Output of a DFT surrogate for known or invented materials (not calculations).

Calculations on silicon diiodide (SiI2) (space group P63/m, #176) with ML-r2SCAN+rVV10 yield a specific heat cv at 298 K of 0.250 J/(g K).

Calculations on Ba2CrO5 (space group I4mm) with ML-r2SCAN+U yield a specific heat cv at 298 K of 0.390 J/(g K).

With ML-DFT-r2SCAN, we obtain for NiBa (space group Cmcm, #63) a specific heat cv at 298 K of 0.246 J/(g K).

With ML-DFT-r2SCAN, we obtain for NbSi (space group P213) a specific heat cv at 298 K of 0.363 J/(g K).

With ML-r2SCAN+U, we obtain for trirutile-type Al2TeO6 a specific heat cv at 298 K of 0.529 J/(g K).

With ML-DFT-r2SCAN, we obtain for ZrMnGa (space group Pnma) a specific heat cv at 298 K of 0.326 J/(g K).

Calculations on calcium pyroniobate (Ca2Nb2O7) (space group Ima2, #46) with ML-r2SCAN+U yield a specific heat cv at 298 K of 0.567 J/(g K).

Calculations on Sn10CoSe14S (space group P-1, #2) with ML-DFT-r2SCAN yield a specific heat cv at 298 K of 0.264 J/(g K).

Calculations on TaAlPdO6 (space group P42nm, #102) with ML-DFT-r2SCAN yield a specific heat cv at 298 K of 0.387 J/(g K).

With ML-DFT-r2SCAN, we obtain for Ca3P4O13 (space group P-1, #2) a specific heat cv at 298 K of 0.714 J/(g K).

Calculations on Cr4FeCu3O12 (space group I-42d) with ML-r2SCAN+U yield a specific heat cv at 298 K of 0.579 J/(g K).

Calculations on Y2OSeF2 (space group P63/m, #176) with ML-DFT-r2SCAN yield a specific heat cv at 298 K of 0.421 J/(g K).

With ML-DFT-r2SCAN, we obtain for Ba5Ga2Sb4IrPd4 (space group R3, #146) a specific heat cv at 298 K of 0.202 J/(g K).

Calculations on IrMg4Pu3F24 (space group Pccn, #56) with ML-DFT-r2SCAN yield a specific heat cv at 298 K of 0.467 J/(g K).

With ML-DFT-r2SCAN, we obtain for KSbW2O8 (space group C2/c, #15) a specific heat cv at 298 K of 0.347 J/(g K).

Calculations on Cr3AlMn2S8 (space group R-3m, #166) with ML-DFT-r2SCAN yield a specific heat cv at 298 K of 0.560 J/(g K).